Machine-learning estimates, not calculations

| compound | space group | system | functional | result |
|---|---|---|---|---|
| 4H-silicon carbide | - | N dopant on a C site paired with a S dopant on a Si site | ML-predicted HSE06 hybrid DFT | association energy ((N(C)–S(Si))[+1] from N(C)[+1] + S(Si)[0], > 0 is attractive) 1.33 eV |
| 2H-MoS2 | P63/mmc | Ga on Mo's site next to Ti on Mo's site | surrogate HSE06 hybrid DFT | association energy (neutral defects, > 0 is attractive) 0.27 eV |
| tetragonal ZrSiO4 (zirconium silicate) | I4_1/amd | Ge dopant on a Zr site paired with a N dopant on an O site | ML-predicted HSE06 hybrid DFT | association energy ((Ge(Zr)–N(O))[+2] from Ge(Zr)[0] + N(O)[+2], > 0 is attractive) 1.23 eV |
| diamond (carbon) | - | substitutional N paired with substitutional O | ML-HSE06 hybrid DFT | association energy ((N(C)–O(C))[0] from N(C)[0] + O(C)[0], > 0 is attractive) 3.74 eV |
| h-boron nitride | - | Sr dopant on a B site paired with Cl in an interstitial position | estimated HSE06 hybrid DFT | association energy ((Sr(B)–Cl(i))[−1] from Sr(B)[−1] + Cl(i)[0], > 0 is attractive) 2.02 eV |
| beta-Ga2O3 | C2/m | Zn on Ga's site next to interstitial Ni | ML-estimated HSE06 hybrid DFT | association energy (Fermi level at the host's own trapped hole's level, > 0 is attractive) 0.14 eV |
| GaSb (gallium antimonide) | - | Cu in an interstitial position paired with H in an interstitial position | ML-HSE06 hybrid DFT | association energy ((Cu(i)–H(i))[+2] from Cu(i)[+1] + H(i)[+1], > 0 is attractive) -0.07 eV |
| tetragonal rutile tin dioxide | - | F dopant on an O site paired with Cu in an interstitial position | surrogate HSE06 hybrid DFT | association energy (neutral defects, > 0 is attractive) -0.11 eV |
| anatase TiO2 | I41/amd | Sc on Ti's site next to a vacancy of O | ML-estimated HSE06 hybrid DFT | association energy (Fermi level at the host's own trapped hole's level, > 0 is attractive) -0.24 eV |
| monoclinic zirconia | - | Ga dopant on a Zr site paired with a W dopant on a Zr site | ML-HSE06 hybrid DFT | association energy ((Ga(Zr)–W(Zr))[0] from Ga(Zr)[−1] + W(Zr)[+1], > 0 is attractive) 0.42 eV |
| corundum (alumina) | - | C dopant on an O site paired with a Sr dopant on an Al site | surrogate HSE06 hybrid DFT | association energy ((C(O)–Sr(Al))[+3] from C(O)[+4] + Sr(Al)[−1], > 0 is attractive) 3.81 eV |
| zinc-blende Si0.5Ge0.5 | - | S dopant on a Ge site paired with Cu in an interstitial position, ordered alloy | surrogate HSE06 hybrid DFT | association energy (Fermi energy at the valence band edge, > 0 is attractive) -0.37 eV |
| orthorhombic Si2N2O (disilicon dinitride oxide) | Cmc2_1 | W dopant on a Si site paired with Co in an interstitial position | estimated HSE06 hybrid DFT | association energy ((W(Si)–Co(i))[−2] from W(Si)[−1] + Co(i)[−1], > 0 is attractive) 0.8 eV |
| monoclinic hafnium oxide | - | B dopant on a Hf site paired with Li in an interstitial position | ML-HSE06 hybrid DFT | association energy ((B(Hf)–Li(i))[−2] from B(Hf)[−2] + Li(i)[0], > 0 is attractive) 2.21 eV |
| diamond cubic Si | Fd-3m | interstitial Li next to interstitial vanadium (V, which isn't a vacancy) | surrogate HSE06 hybrid DFT | association energy ((Li(i)–vanadium(i))[+2] from Li(i)[+1] + vanadium(i)[+1], > 0 is attractive) -0.05 eV |
| HfZrO4 | Pc | Al on Hf's site next to Ge on Hf's site, an ordered alloy | surrogate HSE06 hybrid DFT | association energy (neutral defects, > 0 is attractive) 0.41 eV |